Estimated by a model fitted to DFT

wurtzite gallium(III) nitride (P6_3mc), Si–Be defect pair (Si(Ga)–Be(i)); ML-HSE06; Eb (energy cost of separating the pair) for (Si(Ga)–Be(i))^{3+} from Si(Ga)^{1+} + Be(i)^{2+}: -0.97 eV
quartz (silicon dioxide) (P3_221), As–Na defect pair (As(O)–Na(i)); estimated HSE06; Eb (energy cost of separating the pair) for (As(O)–Na(i))^{2-} from As(O)^{1-} + Na(i)^{1-}: 0.61 eV
hexagonal germanium oxide, N on the O site adjacent to a vanadium interstitial; ML-predicted HSE06 (remark: shallow levels aren't counted); (0/1+) donor level above the valence band: 4.01 eV
hexagonal lanthanum(III) oxide, Cd–Ge defect pair (Cd(La)–Ge(La)); ML-estimated HSE06 (remark: shallow levels aren't counted); (1+/2+) double donor level above the valence band: 0.65 eV
Si (Fd-3m), La migration by the interstitial mechanism, diamond-cubic, charge +1; ML-r²SCAN; migration barrier: 1.41 eV
4H-SiC (P63mc), Mo on Si's site next to interstitial Si; estimated HSE06 (remark: shallow levels aren't counted); (0/1+) donor level above the valence band: 1.9 eV
baddeleyite (zirconium oxide), Zn–vacancy defect pair (Zn(Zr)–V(Zr)); surrogate HSE06; Eb (energy cost of separating the pair) for neutral defects: 1.23 eV
carbon (Fd-3m), N–Cl defect pair (N(C)–Cl(i)); estimated HSE06 (remark: shallow levels aren't counted); (1+/2+) double donor level above the valence band: 0.64 eV
beta-gallia, Ge–Re defect pair (Ge(Ga)–Re(Ga)); estimated HSE06 (remark: shallow levels aren't counted); (1+/2+) double donor level below the conduction band: 0.93 eV
zinc-blende InP (F-43m), K on In's site next to P on In's site; ML-estimated HSE06; Eb (energy cost of separating the pair) for (K(In)–P(In))^{0} from K(In)^{2-} + P(In)^{2+}: 1.63 eV
alpha-Al2O3 (R-3c), In on Al's site next to Zr on Al's site; ML-estimated HSE06; Eb (energy cost of separating the pair) for (In(Al)–Zr(Al))^{3-} from In(Al)^{2-} + Zr(Al)^{1-}: 0.83 eV
2H-tungsten(IV) selenide, Li–Mo defect pair (Li(W)–Mo(W)); surrogate HSE06 (remark: shallow levels aren't counted); (1-/0) acceptor level above the valence band: 0.37 eV
wurtzite zinc(II) oxide (P6_3mc), Nb–Sc defect pair (Nb(Zn)–Sc(Zn)); ML-estimated HSE06; Eb (energy cost of separating the pair) for (Nb(Zn)–Sc(Zn))^{3+} from Nb(Zn)^{2+} + Sc(Zn)^{1+}: -0.79 eV
monoclinic hafnium dioxide (P2_1/c), vacancy–Co defect pair (V(Hf)–Co(i)); surrogate HSE06 (remark: shallow levels aren't counted); (0/1+) donor level above the valence band: 1.67 eV
zircon-type hafnium orthosilicate, Ge–vacancy defect pair (Ge(Hf)–V(Si)); surrogate HSE06; Eb (energy cost of separating the pair) for (Ge(Hf)–V(Si))^{1-} from Ge(Hf)^{0} + V(Si)^{1-}: 0.84 eV
AlN (P63mc), Hf migration by the vacancy mechanism, wurtzite, on Al's site, paired with a vacancy of Al, charge -2; ML-r²SCAN; migration barrier: 2.69 eV